monoclinic C6H2BrF3 [Pc] was studied in ML-HSE06, where its electronic permittivity equals 2.71. Within ML-HSE06, monoclinic Ba2Cu2O3 [C2/m] is found to have an electronic permittivity of 3.62. Within ML-r2SCAN and r2SCAN+rVV10, stannite-type Cu2ZnSiSe4 is found to have an electronic permittivity of 8.3. monoclinic Gd(SH)S [P21/m] was studied in ML-r²SCAN, where its electronic permittivity by r2SCAN equals 5.36. Within ML-PBEsol+U, YRuO4 [P21/c] is found to have an electronic permittivity of 10.4. tetragonal GeSeS [I-42d] was studied in ML-HSE06, where its electronic permittivity equals 5.64. HTaO3 [Pnma] was studied in ML-r2SCANh, where its electronic permittivity equals 4.23. Within ML-HSE06, monoclinic GaVF4 [C2/c] is found to have an electronic permittivity of 3.19. rhombohedral Y3FeCu2Pb3Se9 [R-3m] was studied in ML-r2SCAN and r2SCAN+rVV10, where its electronic permittivity equals 11.8. Within ML-HSE06, monoclinic Cs2TiS3 [C2/c] is found to have an electronic permittivity of 4.25. Within ML-r²SCAN, CaLu2ThSeS5 [Cm] is found to have an electronic permittivity by r2SCAN of 5.68. AlCu3AgOF8 [P-1] was studied in ML-r2SCAN and HSE06, where its electronic permittivity equals 2.62. Within ML-r2SCAN and r2SCAN+rVV10, CaPa2S6 [P-31m] is found to have an electronic permittivity of 6.13. Na4SeO5 [C2/c] was studied in ML-HSE06, where its electronic permittivity equals 2.58. monoclinic Ca2TiReO6 [P21/c] was studied in ML-r²SCAN, where its electronic permittivity equals 8.0. tetragonal NaNdMo2S8 [I-4] was studied in ML-r2SCANh, where its electronic permittivity equals 6.73.